Surrogate-model predictions

estimated r²SCAN+rVV10 predicts that Im-3m W(100) on P21/m Ir4Si5(100) has a work of separation of 4.8 J/m².
estimated r²SCAN+rVV10 gives a Pm-3m TiRe(100)/P4/nmm NaMgAs(001) stack (remark: this method failed a lab check: work of separation) a work of separation of 1.1 J/m².
estimated r²SCAN+rVV10 predicts that a P-3m1 Ta<sub>2</sub>C(0001)/P4/nmm TaMoN(001) stack has a work of separation of 3.1 J/m².
estimated r²SCAN+rVV10 gives an I4/mmm In(110)/Cmc2<sub>1</sub> Ag<sub>2</sub>GeS<sub>3</sub>(110) stack (remark: this method failed a lab check: work of separation) a work of separation of 0.9 J/m².
estimated r²SCAN+rVV10 predicts that a P-3m1 HfS<sub>2</sub>(0001)/I4<sub>1</sub>22 CdAs<sub>2</sub>(100) stack has a work of separation of 0.5 J/m².
estimated r²SCAN+rVV10 predicts that an Imm2 Cu<sub>2</sub>SnTe<sub>3</sub>(121)/P-3m1 AgScSe<sub>2</sub>(10-12) stack (remark: this method failed a lab check: work of separation) has a work of separation of 0.5 J/m².
estimated r²SCAN+rVV10 gives a Pm-3n Nb<sub>3</sub>Sn(110)/Fm-3m GeTe(110) stack (remark: this method failed a lab check: work of separation) a work of separation of 3.4 J/m².
estimated r²SCAN+rVV10 predicts that a Fm-3m Au(100)/P6<sub>3</sub>/mcm Zr<sub>5</sub>Al<sub>3</sub>C(10-10) stack has a work of separation of 3.9 J/m².
estimated r²SCAN+rVV10 predicts that a P6<sub>3</sub>/mmc Co(0001)/Cmcm NaAlF<sub>4</sub>(010) stack (remark: this method failed a lab check: work of separation) has a work of separation of 0.3 J/m².
estimated r²SCAN+rVV10 gives Ce(001) on MgGa<sub>2</sub>O<sub>4</sub>(001) (remark: this method failed a lab check: a work of adhesion's change between two substrates) a work of separation of 1.6 J/m².
estimated r²SCAN+rVV10 predicts that a Pnna GeAsSe(001)/R-3m MgCN<sub>2</sub>(01-12) stack has a work of separation of 0.3 J/m².
estimated r²SCAN+rVV10 predicts that I41md TaP(001) on P63/mmc PtSb(10-10) has a work of separation of 3 J/m².
estimated r²SCAN+rVV10 predicts that a P4/mmm CoPt(101)/Cmcm SnSe(010) stack (remark: this method failed a lab check: work of separation) has a work of separation of 1.4 J/m².
estimated r²SCAN+rVV10 predicts that a Pm-3m CoGa(110)/P6<sub>3</sub>/mmc PtSn(10-10) stack has a work of separation of 2.1 J/m².
estimated r²SCAN+rVV10 predicts that Aea2 Si2CN4(100) on F-43m BN(100) has a work of separation of 2 J/m².
estimated r²SCAN+rVV10 predicts that Pm-3m TiRu(111) on Pm-3m LaB6(111) has a work of separation of 3 J/m².